Estimates, from a fitted model

Columns: ML-estimated elastic constant c11 [gigapascals]; ML-estimated thermal conductivity [W/(m K)]; ML-estimated formation enthalpy [eV/atom]; ML-estimated melting point T_m [kelvins]; ML-estimated average volume per atom [Å^3]
Nb0.76Mo0.24 is 290, 63, -0.08, 2500, 17.32
Hf0.02Zr0.98N0.935 [Fm-3m] is 518, 72, -1.9, 3300, 12.11
Nb0.7Mo0.3 is 300, 66, -0.08, 2400, 17.16
CaNaF3 is 120, 3.66, -3.7, 1300, 13.81
NiCu2 is 220, 184, -0.01, 1300, 11.40
BrCl2Na is 17, 0.81, -1.1, 370, 27.4
Y0.99Ga0.01 is 76, 12.6, -0.10, 1700, 33.2
PbZr [Pm-3m] is 120, 15.7, -0.43, 1700, 23.3